compound  symmetry  functional  ε2 at 5 eV excluding the intraband (Drude) term
Sr2NiPdMg4  Amm2  ML-DFT (r2SCAN)  2.29